Properties predicted by machine learning for known or invented materials (not calculations)

PdCoO2 on 3C-SiC(110) was studied in ML-r²SCAN, where its interface energy equals -2.03 J m⁻².

Within ML-r²SCAN+rVV10, CuLuP2Se6 (0001) [No. 148] is found to have a valence band maximum below the vacuum level of 6.01 eV.

I41/a SrMoO4(001) on R-3m CsICl2(11-20), fit 3 was studied in ML-r²SCAN+rVV10 (remark: this method failed a lab check), where its separation work equals 0.35 J m⁻².

the V3Si(100) (Pm-3n)/Ga2O3(100) (C2/m) interface was studied in ML-r²SCAN+rVV10 with HSE06 band edges (remark: this method failed a lab check), where its Ec − EF at the interface equals 0.14 eV.

Within ML-r²SCAN+rVV10 with HSE06 band edges, Hf substituting for Ga (HfGa) in GaAlSb2 [No. 160] (growth conditions most conducive to defect formation) (remark: further charges may be stable) is found to have a formation energy with the Fermi level at midgap of 2.21 eV.

Interstitial H (H(i)) in Ba4Ti3O10 [No. 42] was studied in an ML model of the study of a defect (r²SCAN, against HSE06's band edges, with one trapped carrier's self-interaction removed) (remark: further charges may be stable), where its formation energy of the defect with the Fermi level at mid-gap, under growth conditions that favour it equals 0.35 eV.

Within ML-r²SCAN+rVV10, Zn(0001) on NbC(110) (rock salt structure) (remark: this method failed a lab check) is found to have an ideal work of separation (W_sep) of 2.68 J m⁻².

Zn substituting for Al (ZnAl) in Ca3Al2N4 [No. 15] (growth conditions most conducive to defect formation) was studied in ML-r²SCAN with HSE06 band edges (remark: further charges may be stable), where its formation energy with the Fermi level at midgap equals 0.59 eV.

Within ML-r²SCAN+rVV10, the (101) surface of SnO2(N2O4) [P21] is found to have a valence band maximum below the vacuum level of 7.80 eV.

Within ML-r²SCAN, Rb2XeF6 (001) [No. 64] is found to have a valence band maximum below the vacuum level of 6.74 eV.

Within ML-r²SCAN+rVV10, Bi2O2Se(101) (I4/mmm) with a Co(0001) (P63/mmc) overlayer (remark: this method failed a lab check) is found to have a separation work of 1.24 J m⁻².

Within ML-r²SCAN+rVV10, 1L-α-In2Se3 (tetrahedral In down) on a 1T-TaSe2 electrode is found to have a work per unit area to rigidly separate the interface of 0.25 J m⁻².

Within ML-r²SCAN+U and HSE06, Rb2LiCoF6 [No. 71] is found to have an electronic part of the relative permittivity (εel) of 2.29.

Within ML-r²SCAN+rVV10, Cs2K2HgBi2 [C2/m] is found to have an αV/3 at 300 K of 28.6 ppm/K.

Within ML-HSE06, RbRhSeS [No. 160] is found to have an electronic part of the relative permittivity (εel) of 8.2.

Within ML-r²SCAN+rVV10, Sr2In5P5 (102) [No. 62] is found to have a valence band maximum below the vacuum level of 3.70 eV.